These calculated values have been blurred a little, so none is exact

Q: What does approximate HSE06 give for C on O's site next to W on Hf's site in monoclinic HfO2 (remark: C_O–W_Hf can rearrange into a lower defect)?
A: The binding energy for C_O(-2) + W_Hf(+1) → C_O–W_Hf(-1) is 1.54 eV.